Compound	Space group	Method	Remark	Result
Sr0.5Pb0.5Hf0.5Ge0.5O3/BaHf0.25Ge0.75O3 on K0.5Ag0.5NbO3(001)	-	an ML model of a dielectric-dependent hybrid with spin–orbit coupling	this method failed a lab check	CBO (BaHf0.25Ge0.75O3 − Sr0.5Pb0.5Hf0.5Ge0.5O3) -1.46 eV
HfGa3 in contact with β-Ga2O3(001)	-	ML-r2SCAN with HSE06 band edges	this method failed a lab check	electron Schottky barrier 0.08 eV
PdPt6Sb	P4/mmm	ML-r²SCAN	-	E_form -0.11 eV/atom
GdIrO3	Pnma	ML-r²SCAN	-	effective hole mass 1.87 m_e
BaSnO3/YLuO3 on BaSnO3(001)	-	an ML model of a dielectric-dependent hybrid with spin–orbit coupling	this method failed a lab check	VBO (BaSnO3 − YLuO3) -0.89 eV
Fm-3m CaTe(100) on Ia-3 Y2O3(110)	-	ML-r2SCAN+rVV10 with HSE06 band edges	-	VBO (CaTe − Y2O3) 2.89 eV
YGa2 in contact with β-Ga2O3(-201)	-	ML-r²SCAN	-	specific interfacial energy -1.40 J/m^2
CaN2Th	I41/amd	ML-HSE	-	predicted Eg 1.90 eV
OTa (111)	Pm-3m	ML-GGA-PBEsol	-	surface energy γ 2.46 J/m^2
O6Sb2Sr (10-10)	P-31m	ML-r²SCAN	-	surface energy γ 1.30 J/m^2
PdCoO2(01-12) [R-3m] deposited on CdF2(110) [Fm-3m]	-	ML-r2SCAN+rVV10 with HSE06 band edges	this method failed a lab check	electron Schottky barrier 0.68 eV
Sr3MnBi5	P63/mcm	ML-r2SCAN+rVV10	-	free-carrier plasma frequency 3.57 eV
Br4Na6O (11-20)	R-3c	ML-r2SCAN+rVV10	-	ionization potential 4.78 eV
Cu(110) [Fm-3m] on a CaSc2O4(100) [Pnma] substrate, fit 2	-	ML-r2SCAN+rVV10	this method failed a lab check	work of separation (WoS) 1.11 J/m^2
YCoNiP2	I-4m2	ML-GGA-PBEsol	-	E_form -1.09 eV/atom
R-3m KLaTe2(11-20) on I-4 Cu2ZnSnS4(100)	-	ML-r2SCAN+rVV10 with HSE06 band edges	-	VBO (KLaTe2 − Cu2ZnSnS4) -0.01 eV